Rough figures, taken from calculations and perturbed at random.

We report the approximate DFT-HSE06 migration energy (Em) for three-dimensional transport for migration of the As_N–V_N pair in zinc-blende BN (singly positive) as 7.2 eV.
Question: For migration of the Zr_Co–V_Co pair in fluorite-type CoSi2, what is the migration energy (Em) for three-dimensional transport in approximate DFT-r2SCAN? Answer: about 2.3 eV.
In approximate DFT-HSE06, the migration energy for two-dimensional diffusion in the (1 1 1) plane associated with C diffusing interstitially in fluorite-type CaF2 (doubly negative, unpaired electrons: 2) (remark: In r2SCAN a form with the displaced host atom further from the guest, or the host further rearranged, lies up to 0.3 eV below the lowest compact form) is 0.41 eV.
We report the approximate DFT-r2SCAN migration energy (Em) for three-dimensional transport for Ar diffusing interstitially in zinc-blende ZnTe (net charge 0) as about 1.09 eV.
Applied to Zr migration by the interstitial mechanism in CdTe (F-43m, zinc-blende, charge +4), approximate DFT-r2SCAN gives the migration energy (Em) for three-dimensional transport as 2.07 eV.
The value we adopt for the approximate DFT-HSE06 migration energy for two-dimensional diffusion in the (0 0 1) plane of Ti migration by the interstitial mechanism in GaN (P63mc, wurtzite, charge +3, unpaired electrons: 1) is about 1.7 eV.
For Ag migration by the vacancy mechanism in TiN (Fm-3m, rock-salt, on Ti's site, paired with a vacancy of Ti), the approximate DFT-r2SCAN migration energy (Em) for three-dimensional transport is about 3.03 eV.
If you need the migration energy (Em) for three-dimensional transport for Be migration by the interstitial mechanism in GaP (F-43m, zinc-blende, charge +2), approximate DFT-r2SCAN gives 1.17 eV.
This section concerns Ta diffusing interstitially in diamond-cubic Si (singly positive, unpaired electrons: 2), whose migration energy (Em) for three-dimensional transport in approximate DFT-HSE06 is 1.94 eV.
Property: migration energy (Em) for three-dimensional transport; system: migration of the Ca_Mg–V_Mg pair in rock-salt MgO (doubly negative); approximate DFT-r2SCAN value: 2.23 eV.
Evaluating the migration energy (Em) for three-dimensional transport for Cu migration by the interstitial mechanism in HfO2 (P21/c, monoclinic, charge +2, unpaired electrons: 1) with approximate DFT-r2SCAN gives about 3.24 eV.
Within approximate DFT-r2SCAN, the migration energy for two-dimensional diffusion in the (0 0 1) plane for Mo diffusing interstitially in bulk 2H-WS2 (net charge 0) (remark: r2SCAN's barrier changed by -0.24 eV from the smaller supercell to the larger, so it may not be converged in the cell's size; In r2SCAN, at the lowest form or the saddle, the supercell's whole layers have slid past each other by 0.3 Å, which one atom in a real crystal can't cause, so the real barrier may differ) comes to 0.8 eV.
Next is Cl diffusing interstitially in zinc-blende AlAs (singly positive), where approximate DFT-r2SCAN puts the migration energy (Em) for three-dimensional transport at 1.55 eV.
As for Au migration by the vacancy mechanism in NiSi (Pnma, orthorhombic, on Ni's site, paired with a vacancy of Ni), the migration energy (Em) parallel to [0 1 0] with approximate DFT-r2SCAN comes out at 2.7 eV.
Checked the approximate DFT-r2SCAN migration energy (Em) for three-dimensional transport for P diffusing interstitially in corundum Al2O3 (net charge +5) (remark: r2SCAN's barrier changed by +0.91 eV from the smaller supercell to the larger, so it may not be converged in the cell's size) and got 4.02 eV.
We report the approximate DFT-r2SCAN migration energy (Em) for three-dimensional transport for migration of the Pd_Ti–V_Ti pair in rock-salt TiC (remark: The search reached its limit of time before it had tried every likely hop, so a lower path is likelier than usual; The C atoms round a vacancy of Ti can bond to each other in many ways, of which a search meets only some) as about 6.7 eV.
